Machine-learning estimates for materials that may not exist:

When ZnS0.6875Se0.3125/InP on GaAs(110) is calculated with ML-HSE06 + spin-orbit coupling (remark: this method failed a lab check), the electron barrier from the first layer into the second is -0.23 eV.
We ran ML-r2SCAN meta-GGA on Al as a dilute alloying solute in W in Pm3̄n and found that its heat of solution from its element is 0.01 eV.
When NdPt₂(110) on top of BaZrO₃(100) is calculated with ML-r²SCAN+rVV10 (remark: this method failed a lab check), the work of separation is 1.95 J/m².
When Pd₂Si(101̄0) on top of ScN(100) is calculated with ML-r²SCAN+rVV10 (remark: this method failed a lab check), the work of separation is 1.95 J/m².